Estimated by a model fitted to DFT

formula & case & theory & result \\
\hline
m-HfO$_2$ & Ba$_{\mathrm{Hf}}$–La$_{\mathrm{Hf}}$ complex & surrogate HSE06 hybrid DFT & binding energy (positive if they attract) (Ba_Hf(-2) + La_Hf(-1) → Ba_Hf–La_Hf(-3)) -0.08 eV \\
wurtzite GaN & P$_{\mathrm{Ga}}$–Va$_{\mathrm{N}}$ complex & ML-estimated HSE06 hybrid DFT & binding energy (positive if they attract) (between neutral defects) 1.98 eV \\
theta-Al$_2$O$_3$ & Ba$_{\mathrm{Al}}$–Sb$_{\mathrm{Al}}$ complex & surrogate HSE06 hybrid DFT & binding energy (positive if they attract) (Ba_Al(+1) + Sb_Al(+2) → Ba_Al–Sb_Al(+3)) -0.45 eV \\